According to ML-r²SCAN, Zn36Mn9Zr4Y3 (Pmc21, no. 26) has a longitudinal acoustic velocity of 4.80 km s⁻¹.
At the ML-r²SCAN level, Sn2MnHf (Pbam, no. 55) shows a heat of formation with spin-orbit effects included of -0.21 eV/atom.
According to ML-r2SCAN+rVV10 shifted to the HSE06 gap, CaSb4Te7 (P-3m1, no. 164) has an ordinary refractive index at 589 nm of 5.47.
At the ML-r²SCAN level, Ga6SnO10F2 (C2/m) shows an α_h of 6.5.